# Output of a DFT surrogate for real and hypothetical materials

## Ir3O12Pb4Zr in No. 71
ML-r2SCAN results
bulk modulus B: 168 GPa

## O3Sc2Sr in No. 71
ML-r2SCAN results
bulk modulus B: 126 GPa

## K2Eu4LuIr in P4/mmm
ML-r2SCAN+rVV10 results
bulk modulus B: 16 GPa

## C2MoRe in No. 53
ML-r2SCAN results
bulk modulus B: 367 GPa

## Au5GeMg4 in No. 123
ML-r2SCAN results
bulk modulus B: 92 GPa

## Bi10Co2Ni3 in No. 225
ML-r2SCAN results
bulk modulus B: 77 GPa

## Mg16ZnGaCu2Ge2 in P-3m1
ML-PBEsol results
bulk modulus B: 50 GPa

## BaBi6Ca4Cu2O22 in No. 14
ML-r2SCAN results
bulk modulus B: 118 GPa

## HfTi3 in I4/mmm
ML-r2SCAN results
bulk modulus B: 104 GPa

## Ba5Nb2O11 in No. 63
ML-PBEsol results
bulk modulus B: 86 GPa

## CuYZn6 in No. 166
ML-r2SCAN results
bulk modulus B: 91 GPa

## Sr2Cu2Ge2P5Ir2 in I4/mmm
ML-PBEsol results
bulk modulus B: 106 GPa

## C8H6Br3SO in C2/c
ML-r2SCAN+rVV10 results
bulk modulus B: 12 GPa

## ErLaOSe2 in No. 29
ML-r2SCAN results
bulk modulus B: 76 GPa

## O12Ti5Zn2 in No. 148
ML-r2SCAN results
bulk modulus B: 206 GPa

## CoF4Tl2 in No. 139
ML-r2SCAN+rVV10 results
bulk modulus B: 54 GPa

## Au6BPd8Ti2Y2 in No. 1
ML-r2SCAN results
bulk modulus B: 151 GPa

## Au5ZnGa in Cmcm
ML-r2SCAN results
bulk modulus B: 126 GPa

## Ni2O10V2Y5 in No. 166
ML-r2SCAN+U results
bulk modulus B: 151 GPa

## Al2As4InMn in No. 121
ML-r2SCAN results
bulk modulus B: 65 GPa

## Cs2KAlF6 in Fm-3m
ML-r2SCAN+U results
bulk modulus B: 42 GPa

## GaSe2Te in No. 6
ML-r2SCAN+rVV10 results
bulk modulus B: 23 GPa

## CuEuSn2 in No. 63
ML-r2SCAN results
bulk modulus B: 59 GPa

## Li2Al2SiO6 in C222
ML-r2SCAN results
bulk modulus B: 86 GPa

## AuCs4K3RbSb4Ti3 in No. 3
ML-r2SCAN+rVV10 results
bulk modulus B: 15 GPa

## AgZn2InS4 in P3m1
ML-r2SCAN results
bulk modulus B: 71 GPa

## FeMg2O8Rh3 in No. 166
ML-r2SCAN+U results
bulk modulus B: 186 GPa

## Bi2Dy2Se3 in No. 5
ML-r2SCAN+D4 results
bulk modulus B: 43 GPa

## Al3As6La3Te4Zn4 in No. 7
ML-r2SCAN+rVV10 results
bulk modulus B: 60 GPa

## MnCuMo2O8 in I41md
ML-r2SCAN results
bulk modulus B: 128 GPa

## Ni2PdP in Cmcm
ML-r2SCAN results
bulk modulus B: 203 GPa

## H7NO3Si7 in No. 2
ML-r2SCAN+rVV10 results
bulk modulus B: 17 GPa